ML-r2SCAN+rVV10 predicts that amorphous B46La39Zr15 oxide (remark: a learned potential made the glass) has a modulus of elasticity in tension of 78 GPa. ML-HSE06 hybrid DFT gives triclinic C6H6Br2Cl2AuN4 [P-1] a predicted energy band gap of 1.97 eV. ML-r2SCAN meta-GGA gives the TiB/GaN(10-10) interface an interface energy E_int of 0.84 J/m². ML-r2SCAN, quasi-harmonic to first order gives tetragonal CaN2 [I4/mmm] a r²SCAN orientation-averaged coefficient of linear thermal expansion at 300 K of 19.3 ppm/°C. ML-r2SCAN meta-GGA predicts that a hexagonal MgV2CN2(11-20) slab [P6_3/mmc] has a surface energy of 2.19 J/m². ML-r2SCAN meta-GGA gives an orthorhombic AgCd2YS4(110) slab [Pmn2_1] an ionization energy of 6.22 eV. ML-r2SCAN meta-GGA gives a tetragonal Pt5Te8(110) slab [P4/mmm] a surface energy of 0.37 J/m². ML-r2SCAN+rVV10 gives rhombohedral InSe(0001) covered by Na2Se(110) (remark: this method failed a lab check) a work of separation (WoS) of 0.25 J/m². ML-r2SCAN with HSE06's shift predicts that amorphous In0.57Hf0.3Sn0.08W0.05O1.765 (remark: a learned potential made the glass; this method failed a lab check) has a predicted E_g (Tauc) of 3.28 eV. ML-r2SCAN meta-GGA predicts that orthorhombic Pd2TiO6 [Pnn2] has an enthalpy of formation of -1.41 eV per atom. ML-r2SCAN+rVV10 gives amorphous Ge73Ti13Hf8Te6 oxide (remark: a learned potential made the glass) a modulus of elasticity in tension of 53 GPa. ML-HSE06 + spin-orbit coupling predicts that the Si0.96875Sn0.03125/ZnS0.375Se0.3125Te0.3125 heterojunction, (001) orientation, at the in-plane lattice constant of Si (remark: this method failed a lab check) has a valence band offset of the first layer with respect to the second layer of 0.19 eV. ML-DD-RSH-CAM predicts that an interstitial hydrogen atom in tetragonal Cu2WS4 [I-42m] (remark: further charges may be stable) has a (+1/0) charge transition level above the VBM of 1.43 eV. ML-r2SCAN+rVV10 gives MgGeAs2(100) covered by LaFeO3(100) (remark: this method failed a lab check) a work of separation (WoS) of 1.27 J/m². ML-r2SCAN+rVV10 gives ML BiOBr on a CuZn(110) electrode a rigid work of separation of 0.31 J/m². ML-r2SCAN meta-GGA gives orthorhombic BaZn2P2 [Pnma] a static relative permittivity of 20.4.